| Crystal | Symmetry | Theory | Second-order elastic constant C12 [GPa] |
|---|---|---|---|
| Li3Ga6As3Se4S2 | Pmn21 | ML-r²SCAN | 22 |
| rhombohedral Zr3AsNi8 | R3m, no. 160 | ML-r²SCAN | 133 |
| tetragonal YScFe4In4 | P4/mmm, no. 123 | ML-r²SCAN | 61 |
| rhombohedral Sc13Ga10Cu3Rh6 | R-3m, no. 166 | ML-r²SCAN | 86 |
| monoclinic Y2Sc2AgPd | C2/m, no. 12 | ML-r²SCAN | 49 |
| Sr4RhGa3 | Pmm2 | ML-r²SCAN | 24 |
| monoclinic C3H5Bi5O3Mg | Cc, no. 9 | ML-r2SCAN+rVV10 | 17 |
| orthorhombic Sr2In3Sn13Pd3 | Pmm2, no. 25 | ML-r²SCAN | 41 |
| Ni2TiTe3 | P21/m | ML-r2SCAN+rVV10 | 20 |
| Ag2YbF5 | Pbcn | ML-r2SCAN+U | 62 |
| tetragonal ScRu2Pt9 | P4/mmm, no. 123 | ML-r²SCAN | 205 |
| tetragonal OsPd4In | P4/mmm, no. 123 | ML-r²SCAN | 116 |
| monoclinic Nb2O3F3 | C2/c, no. 15 | ML-r2SCAN+rVV10 | 52 |
| AgRh2F7 | Imma | ML-r²SCAN | 45 |
| tetragonal sodium tetrafluoroscandate | I4_1/a, no. 88 | ML-r²SCAN | 58 |
| tetragonal Ac2TiAuO | P4/mmm, no. 123 | ML-r²SCAN | 53 |
| La2MgIn4Co3Ge3 | P3m1 | ML-r²SCAN | 51 |
| hexagonal Y2VRu3 | P6_3/mmc, no. 194 | ML-r²SCAN | 137 |
| tetragonal Rb2BaNb4Cd4O16 | P4_122, no. 91 | ML-r²SCAN | 82 |
| Y2ZrSe5 | Pnma | ML-r²SCAN | 50 |
| tetragonal yttrium orthoniobate | P4/nbm, no. 125 | ML-r²SCAN | 118 |
| Ca2Y6Ti3Zn16As4Au | P1 | ML-r²SCAN | 55 |
| orthorhombic Mg2Mn6Co2NiP9 | Amm2, no. 38 | ML-r²SCAN | 49 |
| Ba3Bi2YO9 | P-3m1 | ML-r²SCAN | 74 |